Values estimated by a neural network (not calculations):

Calculations on Ca3CdRu2O9 (P6_3/mmc) with ML-r2SCAN and HSE06 yield an εs of 21.1.

With ML-r2SCAN and r2SCAN+rVV10, we obtain for Cs2GeS3 (P-1) an εs of 6.9.

Calculations on LiAc2SbO6 (P2_1/c) with ML-r²SCAN yield an εs of 22.0.

Calculations on La2SbIrO8 (P-1) with ML-r2SCAN and HSE06 yield an εs of 16.7.

Calculations on C10H12CdN10O12 (P-1) with ML-r²SCAN yield an εs of 5.01.

With ML-r²SCAN, we obtain for RuSnS (P2_13) an εs of 32.9.

With ML-r²SCAN, we obtain for ordered Ge0.5Si0.5SbAs (Pbam) an εs of 12.0.

With ML-r²SCAN, we obtain for SrAl2ZrO6 (C2/c) an εs of 11.0.

With ML-r²SCAN, we obtain for PdIn2Se4 (P21/c) an εs of 15.1.

Calculations on GaSnSbF6 (P1) with ML-r2SCAN+U+rVV10 and HSE06 yield an εs of 15.9.

With ML-r²SCAN, we obtain for Lu4O4S3 (Amm2) an εs of 15.9.

Calculations on LaAu3Fe4O12 (Cm) with ML-r²SCAN yield an εs of 19.1.

Calculations on PtSi2O6 (P-1) with ML-r²SCAN yield an εs of 5.33.

Calculations on FeGeS2 (Pmc2_1) with ML-r2SCAN and r2SCAN+rVV10 yield an εs of 19.6.

Calculations on Ca7Ti2Nb4O21 (R-3m) with ML-r²SCAN yield an εs of 106.

With ML-r²SCAN, we obtain for Rb(HF)(H2PO4) (Pna2_1) an εs of 5.45.

With ML-r2SCAN and r2SCAN+rVV10, we obtain for ordered BaTe0.5S0.5 (R3m) an εs of 12.1.

With ML-r2SCAN and r2SCAN+rVV10, we obtain for ordered Cs1.5Rb0.5Na3SbAs (P-4) an εs of 12.9.

With ML-r2SCANh, we obtain for BeCaSn2N4 (I-4) an εs of 12.6.

With ML-r2SCAN and r2SCAN+rVV10, we obtain for SrCaAuSb (F-43m) an εs of 36.6.

With ML-r2SCAN and r2SCAN+rVV10, we obtain for NH4Be2(BO3)F2 (R3) an εs of 4.83.

Calculations on TlAl3As4 (P-43m) with ML-r²SCAN yield an εs of 12.8.

Calculations on BeGeP2 (Pna2_1) with ML-r²SCAN yield an εs of 10.8.

Calculations on Bi6TiF22 (P-1) with ML-r2SCAN and HSE06 yield an εs of 28.5.

With ML-B3LYP, we obtain for Li5Al3Tl2Te10 (I-4) an εs of 10.0.

Calculations on La2AgInS5 (Cmc21) with ML-r²SCAN yield an εs of 22.3.

With ML-r²SCAN, we obtain for Fr3AcLa2S6 (R-3) an εs of 13.0.

With ML-r²SCAN, we obtain for K3Ca(OH)S3·H2O (P-1) an εs of 7.8.

Calculations on Bi3Sb5Te3Se9 (P2_1/m) with ML-r2SCAN and r2SCAN+rVV10 yield an εs of 97.

With ML-r2SCAN and r2SCAN+rVV10, we obtain for KBa2(CO3)2F (P6_3/mmc) an εs of 8.3.

Calculations on Ca9Ac2LaDy3O18 (R-3c) with ML-r²SCAN yield an εs of 22.9.

Calculations on Ba2MnHfS5 (Cmc2_1) with ML-r2SCAN and PBEsol+U yield an εs of 20.7.